Machine-learning estimates, not calculations

At the ML-predicted r2SCAN+rVV10 level, trigonal Ta2C(10-10) deposited on orthorhombic FeAs2(010) (remark: this method failed a lab check: work of separation) shows an interfacial work of separation of 3.73 J/m².
According to ML-predicted r2SCAN+rVV10, hexagonal Mg(10-10) deposited on cubic HfB12(110) has an interfacial work of separation of 2.76 J/m².
According to ML-predicted r2SCAN+rVV10, the Rh(001)/Ti-terminated aluminium diboride-type TiB2(0001) interface (remark: this method has passed no lab check, and failed one on pairs that react) has an interfacial work of separation of 6.87 J/m².
According to ML-predicted r2SCAN+rVV10, hexagonal NiSb(10-11) deposited on hexagonal VB2(10-12) has an interfacial work of separation of 3.6 J/m².
According to ML-predicted r2SCAN+rVV10, hexagonal AlB2(10-11) deposited on hexagonal Ni3N(10-11) has an interfacial work of separation of 4.39 J/m².
According to ML-predicted r2SCAN+rVV10, rhombohedral PtTe(0001) deposited on tetragonal Ti2N(110) has an interfacial work of separation of 2.64 J/m².
At the ML-predicted r2SCAN+rVV10 level, Pm-3m LaPd3(100) on P42/mnm ZnF2(100) (remark: this method failed a lab check: work of separation) shows an interfacial work of separation of 1.46 J/m².
At the ML-predicted r2SCAN+rVV10 level, Fm-3m NbC(100) on I4/mcm Zr2Ni(110) shows an interfacial work of separation of 3.1 J/m².
According to ML-predicted r2SCAN+rVV10, rhombohedral PtCoO2(01-12) deposited on cubic NiO(100) (remark: this method failed a lab check: work of separation) has an interfacial work of separation of 1.99 J/m².
At the ML-predicted r2SCAN+rVV10 level, cubic Th(111) deposited on cubic YNiBi(110) (remark: this method failed a lab check: work of separation) shows an interfacial work of separation of 2.16 J/m².
According to ML-predicted r2SCAN+rVV10, cubic CuAu3(111) deposited on orthorhombic Pd2B(101) has an interfacial work of separation of 2.72 J/m².
According to ML-predicted r2SCAN+rVV10, GaSe(0001) [P-6m2] deposited on orthorhombic Ta3N5(001) has an interfacial work of separation of 0.4 J/m².
According to ML-predicted r2SCAN+rVV10, tetragonal NbIr(101) deposited on hexagonal NbN(10-12) has an interfacial work of separation of 4.05 J/m².
According to ML-predicted r2SCAN+rVV10, orthorhombic Cu3Al(100) deposited on cubic Na(111) has an interfacial work of separation of 1.24 J/m².
According to ML-predicted r2SCAN+rVV10, F-43m AgI(110) on Pnma SrSnO3(001) has an interfacial work of separation of 0.56 J/m².
At the ML-predicted r2SCAN+rVV10 level, orthorhombic MgSiN2(010) deposited on tetragonal TmOI(001) shows an interfacial work of separation of 0.27 J/m².
According to ML-predicted r2SCAN+rVV10, tetragonal InGaSb2(100) [zincblende (110)] deposited on orthorhombic Sr2Si(100) has an interfacial work of separation of 1.12 J/m².
At the ML-predicted r2SCAN+rVV10 level, orthorhombic BaZnF4(010) deposited on cubic ZnGa2O4(110) shows an interfacial work of separation of 0.83 J/m².
According to ML-predicted r2SCAN+rVV10, tetragonal Ni3P(110) deposited on cubic TiC(100) has an interfacial work of separation of 3.17 J/m².
At the ML-predicted r2SCAN+rVV10 level, P213 RhSi(111) on Cccm SrGa2Te4(010) (remark: this method failed a lab check: work of separation) shows an interfacial work of separation of 1.37 J/m².
At the ML-predicted r2SCAN+rVV10 level, the CoAl(110)/Sn-terminated orthorhombic perovskite-type SrSnO3(010) interface (remark: this method failed a lab check: a work of adhesion's change between two substrates) shows an interfacial work of separation of 2.13 J/m².
At the ML-predicted r2SCAN+rVV10 level, cubic CdTe(100) deposited on cubic LaP(100) shows an interfacial work of separation of 0.66 J/m².
According to ML-predicted r2SCAN+rVV10, monoclinic Co2Al9(001) deposited on hexagonal Ti2AlN(0001) has an interfacial work of separation of 4.22 J/m².
At the ML-predicted r2SCAN+rVV10 level, P6/mmm TaB2(10-11) on Fm-3m YP(100) shows an interfacial work of separation of 1.45 J/m².
At the ML-predicted r2SCAN+rVV10 level, cubic YIr2(111) deposited on rhombohedral Bi(01-12) shows an interfacial work of separation of 2.44 J/m².
At the ML-predicted r2SCAN+rVV10 level, hexagonal Y5Si3(10-10) deposited on tetragonal Mn2Au(001) shows an interfacial work of separation of 2.77 J/m².
According to ML-predicted r2SCAN+rVV10, orthorhombic PdSi(011) deposited on orthorhombic BaPdS2(010) (remark: this method failed a lab check: work of separation) has an interfacial work of separation of 1.48 J/m².
At the ML-predicted r2SCAN+rVV10 level, cubic Cr(100) deposited on cubic LaCd(111) shows an interfacial work of separation of 1.96 J/m².
At the ML-predicted r2SCAN+rVV10 level, the CuPd(110)/TiO2(100) (rutile type) interface (remark: this method failed a lab check: a work of adhesion's change between two substrates) shows an interfacial work of separation of 0.77 J/m².
According to ML-predicted r2SCAN+rVV10, Fm-3m Rh2P(110) on I-4 ZnIn2Se4(001) (remark: this method failed a lab check: work of separation) has an interfacial work of separation of 1.5 J/m².
At the ML-predicted r2SCAN+rVV10 level, monoclinic LiTa3O8(110) deposited on monoclinic ScTaO4(110) shows an interfacial work of separation of 0.95 J/m².
At the ML-predicted r2SCAN+rVV10 level, the V(110)/M′-fergusonite-type YTaO4(010) interface (remark: this method failed a lab check: a work of adhesion's change between two substrates) shows an interfacial work of separation of 2.1 J/m².